Rough figures, taken from calculations and perturbed at random.

Turning to vacancy-mediated Sn diffusion on the Mo sublattice in bcc Mo, the approximate r²SCAN migration energy (E$_{m}$) for three-dimensional transport amounts to about 1.79 eV.
Result for In migration by the interstitial mechanism in Y2O3 (Ia-3, bixbyite, charge +3), approximate HSE06 level, migration energy (E$_{m}$) for three-dimensional transport: 1.07 eV.
Turning to C diffusing interstitially in zincblende InP (q=0, unpaired electrons: 2) (remark: If the spin changes on the way, to 0 unpaired electrons, the barrier in r2SCAN could be as low as 1.05 eV; If the spin changes on the way, to 0 unpaired electrons, the barrier in HSE06 could be as low as 1.12 eV), the approximate r²SCAN migration energy (E$_{m}$) for three-dimensional transport amounts to about 1.64 eV.
The approximate HSE06 migration energy (E$_{m}$) for three-dimensional transport for K diffusing interstitially in cuprite Cu$_{2}$O (q=+1) is about 0.4 eV.
